Surrogate-model predictions

{"compound": "3C-SiC", "space_group": "F-43m", "system": "Be on Si's site next to Sn on Si's site", "method": "ML-estimated DFT-HSE06", "remark": "shallow levels aren't counted", "charge-state transition level (0/−) referenced to the VBM [eV]": 0.48}
{"compound": "baddeleyite-type hafnia", "system": "Fe substitutional on Hf complexed with a Ta substitutional on Hf", "method": "ML-predicted DFT-HSE06", "remark": "shallow levels aren't counted", "charge-state transition level (0/−) under the CBM [eV]": 2.61}